{"formula": "Hg5MgF8", "sg": "Cmmm", "xc": "ML-r²SCAN+U shifted to the HSE06 gap", "refractive index at long wavelengths": 1.90}